Output of a DFT surrogate for real and hypothetical materials (not calculations)

Crystal	Space group	Theory	Heat of formation [eV atom⁻¹]
monoclinic KAuAsS$_{3}$	C2/m, No. 12	ML-r2SCAN+rVV10	-0.52